Sr<sub>4</sub>Ra<sub>3</sub>O<sub>7</sub> (Immm), neutral Sr vacancy (VSr), at the Sr-rich extreme by ML-r2SCAN => defect formation energy 6.7 eV
Ho2Cr3Al5 (Ibam), neutral Al vacancy, Al-rich by ML-r2SCAN => defect formation energy 2.1 eV
AgFe<sub>2</sub>Ca<sub>6</sub> (Immm), neutral Ag vacancy (VAg), at the Ag-rich extreme by ML-r2SCAN => defect formation energy 0.9 eV
Ga<sub>4</sub>Ni<sub>4</sub>Ca<sub>3</sub> (I-43m), neutral Ga vacancy (VGa), at the Ga-rich extreme by ML-r2SCAN => defect formation energy 2.4 eV
Cu3Si2Au3 (R32), neutral Cu vacancy, Cu-rich by ML-r2SCAN => defect formation energy 0.3 eV
Zn<sub>2</sub>NiHf<sub>6</sub> (P-62m), neutral Zn vacancy (VZn), at the Zn-rich extreme by ML-r2SCAN => defect formation energy 2.3 eV
pyrite-type palladium diantimonide, neutral Pd vacancy (VPd), at the Pd-rich extreme by ML-r2SCAN => defect formation energy 2.3 eV
NaLiCdSe2 (C2/m, No. 12), neutral vacancy on the Se sublattice, μ_Se at the Se-rich limit by ML-r2SCAN+rVV10 => defect formation energy 2.8 eV